ML-r2SCAN+U predicts that the neutral v_{O} defect in triclinic MnAs4O11 in P-1, No. 2 (O-rich) has a formation energy E_f of 1.75 eV.